Surrogate-model predictions for possibly hypothetical materials (not calculations):

ML-r²SCAN run on RhMoS4 in P2_1/c, monoclinic, Rh–Mo antisite pair, charge: 0 finished: defect formation energy E_form of a closely spaced antisite pair = 1.04 eV